Machine-learning estimates, not calculations

When a nearest-neighbor P(O)–La(Ce) pair in ceria (CeO2) is calculated with ML-predicted HSE06 (remark: shallow levels aren't counted), the transition level below conduction band (+2/0) is 1.43 eV.
We ran ML-HSE06 on a nearest-neighbor Cr(i)–C(O) pair in o-HfO2 (No. 29) (remark: shallow levels aren't counted) and found that its transition level below conduction band (-1/-2) is 1.64 eV.
We ran ML-HSE06 on a nearest-neighbor Ba(In)–As(In) pair in zinc-blende InP (remark: shallow levels aren't counted) and found that its transition level below conduction band (+1/0) is 0.45 eV.
We ran surrogate HSE06 on La on Al's site next to Sn on Al's site in wurtzite AlN (P63mc) (remark: shallow levels aren't counted) and found that its transition level below conduction band (+1/-1) is 1.23 eV.
When a nearest-neighbor P(C)–Cl(C) pair in cubic diamond (C) is calculated with ML-predicted HSE06 (remark: shallow levels aren't counted), the transition level below conduction band (+3/+2) is 4.16 eV.
When Si on O's site next to Ti on Al's site in α-Al2O3 (R-3c) is calculated with ML-predicted HSE06 (remark: shallow levels aren't counted), the transition level below conduction band (+3/+1) is 5.51 eV.
We ran surrogate HSE06 on a nearest-neighbor H(i)–Pd(C) pair in 4H-SiC (remark: shallow levels aren't counted) and found that its transition level below conduction band (-1/-2) is 0.33 eV.
We ran ML-HSE06 on As on La's site next to N on O's site in hexagonal La2O3 (P-3m1) (remark: shallow levels aren't counted) and found that its transition level below conduction band (+4/+1) is 3.42 eV.